Predictions of a model fitted to DFT for possibly hypothetical materials.

Formula  Space group  Method  Mean electron mass [m_e]
LiSnCrF6  Ima2, orthorhombic  ML-r2SCAN+U  3.9
Na3MgTaO5  P-1, triclinic  ML-r2SCAN+rVV10  1.72
NiU3O10  P-1  ML-r2SCAN+U  19.9
CeScO3  Pnma  ML-r2SCAN+U  12.4
Cs4KCa6HI17Cl  P3_1, trigonal  ML-r2SCAN+rVV10  1.06
FrPrMgTe3  Cmcm, orthorhombic  ML-r2SCAN+rVV10  0.58
Mg2In3IrS8  R-3m, rhombohedral  ML-r2SCAN meta-GGA  0.50
ThUO4  P4/mmm  ML-r2SCAN meta-GGA  3.1
LiMgInF6  P4_2nm, tetragonal  ML-r2SCAN meta-GGA  0.64
CaGd2MgAlSi3O11N  F222, orthorhombic  ML-r2SCAN meta-GGA  8.9
Cr2(SeO3)Cl2  P21/m  ML-r2SCAN+U+rVV10  3.7
(NH4)2PO3F  Pna21  ML-r2SCAN+rVV10  0.56